# Properties predicted by machine learning for known or invented materials (not simulated directly)

Formula, Symmetry, Functional, Threshold energy for direct absorption of 1 per micrometer [eV]
tetragonal Cs₂PbTa₄O₁₂, I4̄, ML-r²SCAN shifted to the HSE06 gap, 4.91
monoclinic LiTiAs₂O₇, C2/c, ML-r²SCAN+U shifted to the HSE06 gap, 3.16
monoclinic NaAsP₂S₆, P2₁, ML-r²SCAN shifted to the HSE06 gap, 3.19
trigonal LiBa₂TcH₆, P3̄m1, ML-r²SCAN shifted to the HSE06 gap, 2.74
triclinic Na₂Zn₂GeTe₅, P1̄, ML-r²SCAN+rVV10 shifted to the HSE06 gap, 1.42
orthorhombic HC(NH₂)₂SnI₃, Amm2, ML-r²SCAN shifted to the HSE06 gap, 1.25
CaMn(BO3)2, R-3, ML-r²SCAN+U shifted to the HSE06 gap, 3.86
rhombohedral CaSc₂HfO₆, R3, ML-r²SCAN shifted to the HSE06 gap, 6.37
tetragonal Li₂SrSnS₄, I4̄2m, ML-r²SCAN shifted to the HSE06 gap, 4.03
monoclinic ZnSSn₂O₆, C2/c, ML-r²SCAN+U shifted to the HSE06 gap, 3.90
orthorhombic AcMoSe₃, Imma, ML-r²SCAN+U shifted to the HSE06 gap, 1.43
TlMnBiCl6, P312, ML-r²SCAN+U+rVV10 shifted to the HSE06 gap, 4.22